Surrogate-model predictions

Task: estimate the ML-predicted r2SCAN+rVV10 result for the tetragonal Hf3Te2(001)/orthorhombic K2S3(110) interface (remark: this method failed a lab check: work of separation).
Answer: work of separation 0.22 J/m²

Task: estimate the ML-predicted r2SCAN+rVV10 result for F-43m CuCl(110) on I41/a BaMoO4(101).
Answer: work of separation 0.27 J/m²

Task: estimate the ML-predicted r2SCAN+rVV10 result for a CuZn(110) coating on VB(101) (remark: this method has passed no lab check, and failed one on pairs that react).
Answer: work of separation 3.22 J/m²

Task: estimate the ML-predicted r2SCAN+rVV10 result for Pnma Co2Si(101) on Pm-3m MgPd(110).
Answer: work of separation 2.99 J/m²